Surrogate-model predictions

formula	theory	remark	result
I41/amd MoB(001) on P42/mmc PtS(100)	surrogate r2SCAN+rVV10	this method failed a lab check: work of separation	work of separation (WoS) 2.19 J m-2
TiAl(101) on Sr-terminated SrZrO3(010)	surrogate r2SCAN+rVV10	this method failed a lab check: a work of adhesion's change between two substrates	interfacial cleavage energy 1.09 J m-2
I4/mcm W5Si3(110) on F-43m InP(110)	surrogate r2SCAN+rVV10	this method failed a lab check: work of separation	work of separation (WoS) 2.64 J m-2
Hf(0001) on Ca-terminated CaSnO3(010)	surrogate r2SCAN+rVV10	this method failed a lab check: a work of adhesion's change between two substrates	interfacial cleavage energy 1.95 J m-2
tetragonal NbPd3(001) covered by cubic Cu(111)	surrogate r2SCAN+rVV10	-	work of separation (WoS) 3.84 J m-2
monoclinic PbTi3O7(001) covered by tetragonal CuMnAs(001)	surrogate r2SCAN+rVV10	this method failed a lab check: work of separation	work of separation (WoS) 1.23 J m-2
cubic ZnGa2O4(110) covered by cubic PdAs2(110)	surrogate r2SCAN+rVV10	this method failed a lab check: work of separation	work of separation (WoS) 1.16 J m-2
cubic LiZnP(110) covered by tetragonal AgInS2(110)	surrogate r2SCAN+rVV10	-	work of separation (WoS) 1.37 J m-2
hexagonal SrAgP(10-10) covered by tetragonal YSi2(103)	surrogate r2SCAN+rVV10	this method failed a lab check: work of separation	work of separation (WoS) 0.92 J m-2
Mg(0001) on GaPO4(01−12)	surrogate r2SCAN+rVV10	this method failed a lab check: a work of adhesion's change between two substrates	interfacial cleavage energy 1.52 J m-2
Ca(001) on PdCoO2(01−11)	surrogate r2SCAN+rVV10	this method has passed no lab check, and failed one on pairs that react	interfacial cleavage energy 3.28 J m-2
Ta(110) on LiCl(110)	surrogate r2SCAN+rVV10	this method failed a lab check: a work of adhesion's change between two substrates	interfacial cleavage energy 0.72 J m-2
I41/amd YPO4(110) on Pmn21 Cu3AsS4(110)	surrogate r2SCAN+rVV10	-	work of separation (WoS) 0.52 J m-2
cubic TbN(100) covered by monoclinic MgWO4(110)	surrogate r2SCAN+rVV10	-	work of separation (WoS) 1.26 J m-2
TaN(10-10) (P-6m2) covered by tetragonal Y2BiO2(101)	surrogate r2SCAN+rVV10	-	work of separation (WoS) 1.09 J m-2
trigonal PbSb2O6(10-12) covered by hexagonal NbAu2(10-11)	surrogate r2SCAN+rVV10	this method failed a lab check: work of separation	work of separation (WoS) 2.1 J m-2